Rough figures, taken from calculations and perturbed at random

Task: estimate the approximate HSE06 result for a complex of the Sc_Hf substitutional defect and a single O vacancy at nearest-neighbour separation in polar orthorhombic HfO2.
Answer: binding energy with the Fermi level at the conduction band's bottom -0.36 eV